Crystal; Method; Remark; Estimated gap without tail states [eV]
amorphous Ga9Ge10Sb12Te69; ML-r²SCAN+D3; a learned potential made the glass; 0.95